# Output of a DFT surrogate for real and hypothetical materials

According to ML-r2SCAN+rVV10, rhombohedral CsNa₂La₉Si₃Br₁₈ (R-3) has an effective hole mass of 3.3 m_e.
At the ML-r2SCAN+rVV10 level, Rb2Sc2PaSe6 (C222) shows an effective hole mass of 35 m_e.
At the ML-r2SCAN+rVV10 level, triclinic K₂LaPuSe₄ (P-1) shows an effective hole mass of 4.2 m_e.
According to ML-r2SCAN+rVV10, monoclinic Mg₃MnZn₂Te₁₂ (P2₁/c) has an effective hole mass of 0.96 m_e.
At the ML-r2SCAN+rVV10 level, orthorhombic K₇SiTeH₁₁ (Fdd2) shows an effective hole mass of 5.6 m_e.
At the ML-r2SCAN meta-GGA level, orthorhombic MgTa₆O₁₆ (Pmm2) shows an effective hole mass of 2.63 m_e.
At the ML-r2SCAN+rVV10 level, orthorhombic H₆VO₅Cl (Pmc2₁) shows an effective hole mass of 7.1 m_e.
According to ML-r2SCAN meta-GGA, monoclinic LiAgHg₂F₆ (P2₁) has an effective hole mass of 9.5 m_e.
According to ML-r2SCAN+rVV10, tetragonal Rb₂KZnBr₅ (I4/mcm) has an effective hole mass of 2.82 m_e.
At the ML-r2SCAN+U level, Rb2BeCu2WO6 (P-1) shows an effective hole mass of 6.5 m_e.
At the ML-r2SCAN+rVV10 level, Zn2O(CN2) (C2/c) shows an effective hole mass of 1.36 m_e.
According to ML-r2SCAN meta-GGA, trigonal ScTiSbO₆ (P312) has an effective hole mass of 3.20 m_e.